ML estimates (not first-principles results)

According to ML-HSE06, Li6Cu2AsP7Ru8 (P4mm) has an estimated band gap of 0.00 eV.

According to ML-HSE06, KCaAlWO6 (P1) has an estimated band gap of 4.27 eV.

At the ML-HSE06 level, C8H7CdFO6 (P-1) shows an estimated band gap of 4.82 eV.

According to ML-HSE06, LaNa₂NpO₆ (P2₁/c) has an estimated band gap of 3.10 eV.

According to ML-HSE06, Ir₂O₇Ru (Cc) has an estimated band gap of 0.06 eV.

According to ML-GW (G0W0@HSE06), HgBeS2 (Cm) has an estimated band gap of 2.60 eV.

At the ML-HSE06 level, Se₆TeZr₂ (C2/m) shows an estimated band gap of 1.09 eV.

At the ML-HSE06 level, CuGdMg₅O₁₂Sr₅ (P2₁/m) shows an estimated band gap of 3.33 eV.

At the ML-HSE06 level, Mg9Cd2CoHf12O36 (P1) shows an estimated band gap of 4.82 eV.

According to ML-HSE06, CO₃Rb (P2₁/c) has an estimated band gap of 6.19 eV.

At the ML-G0W0 with spin-orbit coupling level, AgInSe₂ (silver indium selenide) (I4̄2d) shows an estimated band gap of 0.83 eV.

According to ML-HSE06, FeInO₆Ru (P312) has an estimated band gap of 0.63 eV.

According to ML-HSE06, Sr4CoO6 (R-3c) has an estimated band gap of 2.65 eV.

According to ML-HSE06+D3, AsBrSe (P2₁/c) has an estimated band gap of 2.26 eV.

At the ML-evGW0 level, Br₆HfRb₂ (Pbca) shows an estimated band gap of 6.06 eV.

At the ML-GW (G0W0@r2SCAN) level, AuKPSSe₂ (C2/m) shows an estimated band gap of 2.43 eV.

At the ML-HSE06 level, CrH₈K₃Sr (P1̄) shows an estimated band gap of 4.40 eV.

At the ML-HSE06 level, Al₇In₂₄LuN₃₂ (P1) shows an estimated band gap of 1.54 eV.

At the ML-HSE06 level, ordered WTe₀.₅S₁.₅ (P6̄m2) shows an estimated band gap of 0.36 eV.

At the ML-HSE06 level, H₆IrPr (R3̄m) (remark: 4f levels left out) shows an estimated band gap of 3.10 eV.

At the ML-HSE06 level, C₁₃H₉NO₆ (P1̄) shows an estimated band gap of 3.08 eV.

At the ML-G0W0 with spin-orbit coupling level, Hf₂Mo₃N₁₂SiZn₆ (Pc) shows an estimated band gap of 1.08 eV.

At the ML-HSE06 level, O₉Sn₂Sr₃Ti (P3̄m1) shows an estimated band gap of 4.62 eV.

According to ML-HSE06+D3, AsBr₂Rh (P3m1) has an estimated band gap of 2.07 eV.